Learned estimates of DFT results for known or invented materials (not calculations)

Within ML-HSE06, GaSnTaO6 [P21/c, monoclinic] is found to have an electronic permittivity of 4.23.
Within ML-r²SCAN with HSE06 band edges, interstitial O in CsLi4NbO5 [P-1] (remark: further charges may be stable) is found to have a transition level above valence band (0/-1) of 2.60 eV.